Estimates, from a fitted model

Each compound, then its ML-estimated band gap [eV]
K₂.₉₆Na₀.₀₄Cr₂P₃S₁₂ (No. 14): 1.48
RbSb₅S₈: 1.68
RbIn₅S₈ (No. 12): 2.17
Sc2ZnO4: 5.06
MgBi₀.₀₆Sb₀.₉₄: 0.76
Si₀.₉₈Ga₀.₀₂: 1.14
Zn₂NF₀.₇I₀.₃: 2.96
SnBr₀.₉₅Cl₀.₀₅F: 3.45